Surrogate-model predictions

1. HfZrO4 [Pc], Si occupying one Hf site immediately neighbouring substitutional Zn on the Zr site, an ordered alloy: ML-predicted HSE06 energy gain upon Si_Hf(-2) + Zn_Zr(-2) → Si_Hf–Zn_Zr(-4) -0.09 eV
2. α-Ge, S_Ge substitutional defect and P at a site normally held by Ge on neighbouring sites: ML-HSE06 binding energy of the neutral pair 0.92 eV
3. bixbyite In2O3 [Ia-3], nearest-neighbor pair of Y at an In site and Ti replacing an In atom: ML-estimated HSE06 energy gain upon Ti_In(+1) + Y_In(0) → Ti_In–Y_In(+1) 0.1 eV
4. cubic BN, single Li interstitial immediately neighbouring a single N vacancy: ML-HSE06 defect-pair binding energy for v_N(0) + Li_i(+1) → v_N–Li_i(+1) 2.15 eV
5. diamond cubic silicon [Fd3̄m, #227], Co interstitial defect neighboring a substitutional vanadium impurity: ML-predicted HSE06 binding energy of the complex (energy released on pairing) for (vanadium_Si-Coᵢ)× from vanadium_Si′ + Coᵢ• 0.97 eV
6. 2H-MoS2, Al on Mo's site next to O on S's site: surrogate HSE06 binding energy associated with Al_Mo(-3) + O_S(0) → Al_Mo–O_S(-3) 0.26 eV
7. monoclinic Ga2O3, complex of substitutional F on the O site and B substituting for Ga at nearest-neighbour separation: ML-predicted HSE06 neutral-state association energy 0.49 eV
8. InGaZnO4 [P2/m], nearest-neighbor pair of substitutional zirconium on the gallium sublattice and calcium in place of one zinc atom, an ordered alloy: ML-predicted HSE06 binding energy when E_F lies at mid-gap 0.11 eV
9. rutile GeO2, Lu at a site normally held by Ge in the first coordination shell of C substituting for O: ML-HSE06 stabilization energy of the pair in C_O(-2) + Lu_Ge(-1) → C_O–Lu_Ge(-3) -1.27 eV
10. zinc-blende AlAs, Sn atom occupying an Al site beside Se replacing an As atom: surrogate HSE06 binding energy (Fermi level at the valence band's top) -0.5 eV
11. cubic GaP, complex of Ni replacing a Ga atom and substitutional S on the P sublattice: surrogate HSE06 complex binding energy with E_F at the conduction band's bottom 0.64 eV
12. monoclinic HfO2, Mg_Hf-Cr_i complex: ML-HSE06 complex binding energy for total charge +2 3.3 eV
13. alpha-Al2O3 [R-3c], nearest-neighbour pair of a single Sn atom replacing Al and substitutional I on the O site: ML-HSE06 complex binding energy for total charge +2 -0.27 eV
14. zinc-blende InP [F-43m], nickel interstitial beside a Ga_In substitution: ML-estimated HSE06 pair binding energy at total charge +2 0.11 eV
15. β-Si3N4, Si on N's site next to Y on Si's site: ML-HSE06 binding energy evaluated at the valence band's top 5.28 eV
16. rock-salt MgO, In on Mg's site next to interstitial Mn: estimated HSE06 binding energy associated with In_Mg(0) + Mn_i(-1) → In_Mg–Mn_i(-1) 0.68 eV
17. α-quartz SiO2, Si interstitial beside a Zn_Si substitution: estimated HSE06 pair binding energy for a Fermi level at mid-gap 4.56 eV
18. bixbyite Y2O3, nearest-neighbour pair of a single Y vacancy and substitutional Cd on the Y site: ML-predicted HSE06 stabilization energy of the pair in Cd_Y(-1) + v_Y(-2) → Cd_Y–v_Y(-3) 0.07 eV
19. 4H-SiC, H interstitial next to a Na interstitial: ML-HSE06 energy lowering upon pairing, H_i(-1) + Na_i(+1) → H_i–Na_i(0) 0.9 eV
20. cuprite Cu2O, Cl on O's site next to Cl on O's site: ML-HSE06 fixed-charge binding energy for Cl_O(-1) + Cl_O(+1) → Cl_O–Cl_O(0) 0.42 eV
21. 2H-AlN, first-neighbour pair formed by the Ca_Al substitutional defect and a single N interstitial: ML-predicted HSE06 binding energy in the neutral charge state 2.25 eV
22. hexagonal La2O3 [P-3m1], germanium replacing a lanthanum atom next to nitrogen on the oxygen site: ML-HSE06 energy lowering upon pairing, Ge_La(+1) + N_O(+3) → Ge_La–N_O(+4) 1.16 eV
23. bulk 2H-WS2, B_W substitution paired with strontium replacing a tungsten atom: ML-estimated HSE06 fixed-charge binding energy for B_W(-1) + Sr_W(-1) → B_W–Sr_W(-2) 1.2 eV
24. hafnon, HfSiO4, complex of C in place of one O atom and a Na atom occupying a Hf site: ML-predicted HSE06 binding energy (positive if they attract) (Fermi level at the conduction band's bottom) -2.33 eV
25. zinc-blende GaAs [F-43m], 1NN complex of the Ni interstitial with one C atom in place of a host As atom: ML-predicted HSE06 fixed-charge binding energy for C_As(-1) + Ni_i(+2) → C_As–Ni_i(+1) 0.75 eV
26. rutile SnO2, Ta on Sn's site next to interstitial Fe: estimated HSE06 energy gain upon Ta_Sn(+1) + Fe_i(+3) → Ta_Sn–Fe_i(+4) -1.05 eV
27. bulk 2H-WSe2, Mg_W-Sc_W complex: ML-HSE06 binding energy (positive if they attract) (between neutral defects) 1.16 eV
28. monoclinic ZrO2 [P21/c], Ta at a Zr site next to W substituting for Zr: estimated HSE06 equilibrium binding energy at the conduction band's bottom 0.15 eV
29. cubic diamond (carbon), complex of vanadium at an interstitial site and N on a lattice site: ML-hybrid DFT (HSE06) Eb (N_C^0 + vanadium_i^0 → (N_C-vanadium_i)^0, energy released on pairing) 3.8 eV
30. wurtzite ZnO [P63mc], Zn vacancy next to an extra, interstitial N atom: ML-predicted HSE06 binding energy (positive if they attract) (v_Zn(-1) + N_i(+1) → v_Zn–N_i(0)) 3.44 eV
31. litharge-type SnO, In_Sn substitutional defect adjacent to Ta substituting for Sn: surrogate HSE06 binding energy (positive if they attract) (between neutral defects) 0.87 eV
32. zinc-blende SiGe [F-43m], phosphorus at a germanium site next to a lithium atom at an interstitial site, an ordered alloy: surrogate HSE06 binding energy associated with P_Ge(+1) + Li_i(+1) + 2 e⁻ → P_Ge–Li_i(0) 0.18 eV